Properties predicted by machine learning:

Crystal & Functional & Remark & Hole barrier from the first layer into the second [eV] \\
\hline
In0.3125Ga0.6875As/Ge on Zn0.625Cd0.375Se(001) & ML-HSE06 + spin-orbit coupling & this method failed a lab check & -0.60 \\
interface of GaN with InAlN (In fraction 0.0625) (substrate: Al$_{0.0625}$Ga$_{0.9375}$N(0001)) & ML-HSE06 + spin-orbit coupling & this method failed a lab check & 0.56 \\